According to ML-HSE06 on a learned potential's paths, vacancy-mediated In self-diffusion in Na4ScIn3S8 (R-3m, rhombohedral) (ion charge: 1, path: the easiest) has a migration energy of 1.25 eV.